According to ML-r2SCAN+U, Mg2NiW3F18 (space group P42/mmc) has a bulk elastic modulus of 63 GPa. According to ML-r2SCAN with HSE06 band edges, Al replacing F in SrYSiO4F (space group C2/c) (remark: further charges may be stable) has a transition level ε(+1/0) measured from the VBM of 4.11 eV. At the ML-r2SCAN level, ordered Sr0.25Ca0.75Te (space group Pm-3m) shows an electronic dielectric permittivity ε_el (r2SCAN meta-GGA) of 5.75. At the ML-r2SCAN level, TlTe2 (space group Pnnm) shows a resistivity ρ at 300 K of 76 uOhm cm. According to ML-HSE06, Sr3WN4 (space group I-42m) has an optical dielectric constant of 4.54. According to ML-r2SCAN+U+rVV10, InOCl (space group Pmmn) (at 300 K) has a lattice thermal conductivity κ_l in the absence of isotopic disorder of 7.7 W/mK. According to ML-HSE06, the (101) surface plane of BaLu2MnO5 (space group I4/mcm) (from the bulk band edges) has an ionization energy of 4.29 eV. According to ML-r2SCAN+rVV10 with HSE06 band edges, BaSb2O6(10-12) covered by NbAs(001) (remark: this method failed a lab check) has an electron injection barrier of 0.36 eV.